Machine-learning estimates, not calculations

crystal & space group & case & method & remark & result \\
\hline
monoclinic HfO2 & P21/c & Si on O's site next to interstitial Cu & ML-HSE06 & - & pairing energy for $\mathrm{Si_{O}}^{6+}$ + $\mathrm{Cu_{i}}^{+}$ → ($\mathrm{Si_{O}}$-$\mathrm{Cu_{i}}$)$^{7+}$ (energy cost of separating the pair) -0.38 eV \\
3C-SiC & F-43m & interstitial P ($\mathrm{P_{i}}$) diffusion, q=+1 & ML-HSE06 & - & migration barrier 1.91 eV \\
corundum (Al$_{2}$O$_{3}$) & - & Si-Cl pair ($\mathrm{Si_{Al}}$–$\mathrm{Cl_{i}}$) & surrogate HSE06 & shallow levels aren't counted & (2+/3+) CTL above the VBM 0.03 eV \\
alpha-quartz SiO2 & P3221 & Be on Si's site next to C on Si's site & surrogate HSE06 & shallow levels aren't counted & (0/+) CTL above the VBM 0.98 eV \\